# Learned estimates of DFT results for possibly hypothetical materials

Within ML-DFT (r2SCAN), the Sc-Ti-Nb-Pt compound ScTi3Nb4Pt in Immm, No. 71 is found to have a formation energy of -0.20 eV per atom.
the Pb-Mo-Co compound Pb3MoCo3 in P63/mmc, No. 194 was studied in ML-DFT (r2SCAN), where its formation energy equals 0.26 eV per atom.
the Ca-La-Pt compound Ca2LaPt2 in P63mc, No. 186 was studied in ML-DFT (r2SCAN), where its formation energy equals -0.95 eV per atom.
sodium yttrium plutonium sulfide (Na2YPuS4) in P2/m, No. 10 was studied in ML-DFT (r2SCAN), where its formation energy equals -2.03 eV per atom.